- elpasolite Cs2NaErCl6, Cl-site Se (SeCl): ML-HSE06 hybrid DFT (remark: further charges may be stable; 4f levels left out) acceptor ionization energy (0/−1) 3.0 eV
- orthorhombic CuSc2InS4 (Cmcm), neutral vacant S site (VS), S-rich: ML-HSE06+D3 formation energy E_f 3.2 eV